Machine-learning estimates, not calculations

| Compound | Space group | System | Theory | Remark | Result |
|---|---|---|---|---|---|
| alpha-quartz silica | - | complex formed by a carbon atom occupying a silicon lattice site and a nitrogen interstitial | ML-estimated HSE | shallow levels aren't counted | (0/-) CTL below the CBM 3.78 eV |
| HfSiO4 | I41/amd | Al on Si's site next to Cu on Hf's site | estimated HSE | shallow levels aren't counted | (-/2-) CTL below the CBM 5.81 eV |
| HfZrO4 | Pc | In on Zr's site next to interstitial Cr, an ordered alloy | surrogate HSE | shallow levels aren't counted | (2-/3-) CTL below the CBM 0.32 eV |
| cubic scandium oxide | Ia-3 | complex formed by a molybdenum atom occupying a scandium lattice site and an oxygen vacancy | surrogate HSE | shallow levels aren't counted | (0/-) CTL below the CBM 0.93 eV |